Surrogate-model predictions

Nb2O5 (100) with a K (110) overlayer was studied in ML-estimated r2SCAN+rVV10 (remark: this method failed a lab check: a work of adhesion's change between two substrates), where its work of separation equals 1.2 J m⁻². tetragonal Sn (100) on top of trigonal BeF2 (10-10) was studied in ML-estimated r2SCAN+rVV10 (remark: this method failed a lab check: work of separation), where its work of separation equals 0.4 J m⁻². Within ML-estimated r2SCAN+rVV10, cubic PdGa (111) on top of rhombohedral Pt3Te4 (0001) is found to have a work of separation of 1.7 J m⁻². Within ML-estimated r2SCAN+rVV10, hexagonal Ti (0001) on top of cubic RbH (110) (remark: this method failed a lab check: work of separation) is found to have a work of separation of 1.3 J m⁻².